Predictions of a model fitted to DFT for known or invented materials:

ML-r2SCAN+rVV10 with HSE06 band edges predicts that a Bi (0001) coating on ZrO2 (210) (polar orthorhombic hafnia structure) has an n-type Schottky barrier height of 2.22 eV. ML-r2SCAN+rVV10 gives Pb(111) on Ta2O5(111) (B-type pentoxide structure) (remark: this method failed a lab check) an ideal work of separation of 0.38 J/m^2.